Estimates for ideal, clean interfaces

Fd-3m ScNi2 (100) on P4_132 Ta3Al2C (100)
functional: estimated r2SCAN+rVV10
work of separation: 4.4 J/m2

P6/mmm HfB2 (11-20) on P-3m1 Sc2C (0001)
functional: estimated r2SCAN+rVV10
work of separation: 3.45 J/m2

P6_3/mmc Sm (0001) on Pm-3m TbZn (100)
functional: estimated r2SCAN+rVV10
work of separation: 2.43 J/m2

Pnma BaCu2Se2 (101) on R-3m GeSb2Te4 (0001)
functional: estimated r2SCAN+rVV10
work of separation: 0.39 J/m2

Pnma Cr3C(011) on P63mc GaN(11-20)
functional: estimated r2SCAN+rVV10
remark: this method failed a lab check: work of separation
work of separation: 3.38 J/m2

P4_2/n Zr3Ge (100) on Fd-3m HfW2 (100)
functional: estimated r2SCAN+rVV10
work of separation: 4.78 J/m2

P6_3/mmc Mo2GaC (0001) on Fm-3m SnTe (100)
functional: estimated r2SCAN+rVV10
remark: this method failed a lab check: work of separation
work of separation: 2.95 J/m2

P6_3/mmc Be (0001) on Pm-3m TbMg (100)
functional: estimated r2SCAN+rVV10
work of separation: 2.57 J/m2

P63/mmc Ti(10-10) on I4/mmm MoSi2(001)
functional: estimated r2SCAN+rVV10
work of separation: 4.44 J/m2

R-3m Ca2Pt3O8(0001) on P-6m2 InSe(0001)
functional: estimated r2SCAN+rVV10
work of separation: 0.38 J/m2

Pm-3n V3Sb (111) on Fd-3m Si (111)
functional: estimated r2SCAN+rVV10
remark: this method failed a lab check: work of separation
work of separation: 4.1 J/m2

I4/m Nb5Te4(110) on R-3m Sb(0001)
functional: estimated r2SCAN+rVV10
work of separation: 0.33 J/m2